Estimates, from a fitted model

Each compound, then its ML-estimated forbidden gap [eV]
Ir0.58V0.36Se1.8S0.2, 0.74
B2Si2O7, 8.3
CdSbS2F, 2.2
Cs2Ni0.24Cu0.76O2 (cesium nickel copper oxide), 1.7
Pb2SbS2F3 (No. 63), 2.4
K2Sn3Ag2Se8 (potassium tin silver selenide), 1.6
CuAl0.59Ga0.41Te2, 1.6
HgAgP0.75As0.25S4, 2.3
BaNd2Bi2Se7 (barium neodymium bismuth selenide), 0.76
Na0.5K0.5Ag2PS4, 2.9
Sr0.96Ge0.04Se, 3.6
Na0.08Ni0.7575Zn0.2525O2, 1.0
SrSm2Te4 (I-43d), 1.4
Al0.57Ga0.43CuTe2 (aluminum gallium copper telluride), 1.6
EuMnGeS4, 2.3
Ag2SnTe3 (silver tin telluride), 0.23
Rb4ZrSnNF7, 3.7
Gd4ICl3O4, 5.2
Pb0.8Sn0.2Se0.7Te0.3, 0.07
Ge2K2Se6Zn, 2.2
Ag2Se0.9S0.1, 0.49
LiEuAsS4, 1.7
Cd2SnGeAs4, 0.38
Sr3Ag2Ge2Te8, 0.8
MnOsSe (manganese osmium selenide), 1.1
Cs2PbI6 (cesium lead iodide), 1.7
NaCl0.06F0.94, 10.2
Sn2PtBr6 (tin platinum bromide), 2.2
Cu2ZnSi0.06Sn0.94S4 (I-42m), 1.5
Cs2NaLuH6 (cesium sodium lutetium hydride), 3.9
Pb2P2O9, 3.2
SrMnAs2Ag2O8, 2.7